SrIn2Se4 (P-42m) by ML-r2SCAN and r2SCAN+rVV10 → electronic part of the relative permittivity (εel) 6.1
SrGa₂TiN₄ (P3₁21) by ML-DFT-HSE06 → electronic part of the relative permittivity (εel) 5.7
Tl4Ca3O9 (Cm) by ML-DFT-HSE06 → electronic part of the relative permittivity (εel) 4.9
InCrNbO₇ (Pca2₁) by ML-DFT-r2SCAN → ε∞ (r2SCAN) 4.3
In₃ZrF₇ (Amm2) by ML-r2SCAN and r2SCAN+rVV10 → electronic part of the relative permittivity (εel) 4.0
SrSnTeO₆ (P312) by ML-DFT-r2SCAN → ε∞ (r2SCAN) 3.2
Cd₄GeSe₆ (Cc) by ML-DFT-HSE06 → electronic part of the relative permittivity (εel) 6.4
Rb₂TiO₃ (F-43m) by ML-DFT-HSE06 → electronic part of the relative permittivity (εel) 2.7
Mg2HfTiN4 (R-3m) by ML-DFT-r2SCAN → ε∞ (r2SCAN) 9
Ba4Zr2SnTeO12 (R3) by ML-r2SCAN and HSE06 → electronic part of the relative permittivity (εel) 4.5
LaCoInO₅ (R3) by ML-DFT-HSE06 → electronic part of the relative permittivity (εel) 6.0
Ag₃AsS₄ (Pmn2₁) by ML-DFT-r2SCAN → ε∞ (r2SCAN) 7.3
Sr₁₅HgSn₈O₃₂ (Pm) by ML-DFT-r2SCAN → electronic part of the relative permittivity (εel) 3.8
CaLaZnRuO6 (Pc) by ML-HSE06, on the structure from r2SCAN → electronic part of the relative permittivity (εel) 5.3
Zn2TiGe2O8 (P4bm) by ML-DFT-r2SCAN → electronic part of the relative permittivity (εel) 4.0
K₂BaHf₅Sc₂Se₁₅ (R-3) by ML-DFT-r2SCAN → electronic part of the relative permittivity (εel) 6.6